## (100)-oriented Ag3GaSnO5 surface in Cmc2_1, orthorhombic
ML-r2SCAN+U results
ionisation energy: 5.83 eV